Machine-learning estimates, not calculations

compound  functional  remark  work of separation (WoS) [J m-2]
ZrB2 (10-11) deposited on PdGe (011)  ML-estimated r2SCAN+rVV10  -  2.39
Pd (110) deposited on K3As (10-10)  ML-estimated r2SCAN+rVV10  this method failed a lab check: work of separation  1.47